Output of a DFT surrogate for known or invented materials (not simulated directly)

With ML-DFT (r2SCAN), we obtain for the monoclinic SrPt3P2(10-1) surface (C2/m, no. 12) a surface energy per unit area of 0.8 J/m2.
With ML-DFT (r2SCAN), we obtain for the monoclinic Sn2V2O7(001) surface (C2/c, no. 15) (from the bulk band edges) a valence band maximum below the vacuum level of 5.7 eV.
With ML-HSE06 on a learned potential's paths, we obtain for strontium vacancy hopping in monoclinic Sr2PdTiO6 (P21/c, no. 14) (ion charge: 2, path: the easiest) an activation barrier for hopping of 3.4 eV.
Calculations on the ZrC/H-terminated diamond(110) interface with ML-r2SCAN with HSE06 band edges (remark: this method failed a lab check) yield an electron Schottky barrier of 4.7 eV.